Rough figures, taken from calculations and perturbed at random.

The short answer is that the approximate DFT-r2SCAN Gibbs free energy of grain boundary segregation for Hg in the Mo matrix (T = 650 K) is about -1.41 eV.
For reference, the approximate DFT-r2SCAN Gibbs free energy of grain boundary segregation for Y dissolved in Co (hcp) at 650 K is about -1.39 eV.
Approximate DFT-r2SCAN puts the Gibbs free energy of grain boundary segregation for Cu in the Al matrix (T = 600 K) at about -0.15 eV.
Q: What is the approximate DFT-r2SCAN Gibbs free energy of grain boundary segregation for Ir in the Al matrix (T = 850 K)? A: -0.8 eV.
Entry for Sb in the Ta matrix (T = 750 K): approximate DFT-r2SCAN Gibbs free energy of grain boundary segregation = about -0.55 eV.
Evaluating the Gibbs free energy of grain boundary segregation for In in the Cu matrix (T = 650 K) with approximate DFT-r2SCAN gives about -0.51 eV.
If you need the Gibbs free energy of grain boundary segregation for Re in the Ta matrix (T = 700 K), approximate DFT-r2SCAN gives about 0.1 eV.
Checked the approximate DFT-r2SCAN Gibbs free energy of grain boundary segregation for Mg in the Cu matrix (T = 400 K) and got -0.7 eV.
Here the Gibbs free energy of grain boundary segregation for Ti in the Ta matrix (T = 900 K) is given by approximate DFT-r2SCAN as about -0.6 eV.
Turning to Al in Ni at 650 K, the approximate DFT-r2SCAN Gibbs free energy of grain boundary segregation amounts to -0.07 eV.
Estimated Gibbs free energy of grain boundary segregation for Si in the Ru matrix (T = 400 K) (approximate DFT-r2SCAN): about -0.62 eV.
When Na in W at 850 K is treated with approximate DFT-r2SCAN, the Gibbs free energy of grain boundary segregation is -1.13 eV.
Approximate DFT-r2SCAN predicts the Gibbs free energy of grain boundary segregation for Cr in the Ni matrix (T = 650 K) to be -0.29 eV.
Question: For Tc in the Ru matrix (T = 600 K), what is the Gibbs free energy of grain boundary segregation in approximate DFT-r2SCAN? Answer: 0.03 eV.
If you need the Gibbs free energy of grain boundary segregation for Y in the Ta matrix (T = 400 K), approximate DFT-r2SCAN gives about -1.47 eV.
